| crystal | functional | remark | work of separation [J/m²] |
|---|---|---|---|
| tetragonal CuAl2 (110)/cubic GaAs (110) | ML-r2SCAN+rVV10 | this method failed a lab check | 1.22 |
| cubic PtAs2 (100)/cubic ZnS (110) | ML-r2SCAN+rVV10 | this method failed a lab check | 0.70 |
| cubic ThP (100)/monoclinic Zn2V2O7 (021) | ML-r2SCAN+rVV10 | this method failed a lab check | 1.92 |
| monoclinic BiO2 (100)/trigonal GeO2 (10-11) | ML-r2SCAN+rVV10 | this method failed a lab check | 0.83 |
| I4/mcm Pt3Ge(112) on P63/mmc Nb2AlC(10-10) | ML-r2SCAN+rVV10 | this method failed a lab check | 3.51 |
| rhombohedral GaBO3 (10-11)/tetragonal SrAu2O4 (110) | ML-r2SCAN+rVV10 | this method failed a lab check | 1.63 |
| hexagonal TaB2 (0001)/orthorhombic SrZnO2 (001), fit 3 | ML-r2SCAN+rVV10 | this method failed a lab check | 2.74 |
| hexagonal Co (10-11)/cubic LaPb3 (100) | ML-r2SCAN+rVV10 | this method failed a lab check | 2.49 |
| cubic LaMg (100)/trigonal HfSe2 (0001) | ML-r2SCAN+rVV10 | this method failed a lab check | 1.70 |
| cubic MgO (100)/orthorhombic Al4CO4 (110) | ML-r2SCAN+rVV10 | this method failed a lab check | 0.95 |
| orthorhombic OsSb2 (010)/tetragonal MgF2 (110) | ML-r2SCAN+rVV10 | this method failed a lab check | 0.34 |
| P6/mmm LaZn5(0001) on R-3m Bi(0001) | ML-r2SCAN+rVV10 | this method failed a lab check | 1.08 |